Machine-learning estimates, not calculations

1. D03 Fe₃Al(100)/fcc Pb(100) interface: estimated r2SCAN+rVV10 work of separation W_sep 2 J m⁻²